Estimated by a model fitted to DFT

At the ML-predicted HSE level, the Ti_Hf–Hᵢ center in HfO₂ in Pca2₁ shows a complex binding energy (E_F = E_v + E_g/2, energy cost of separating the pair) of 0.21 eV.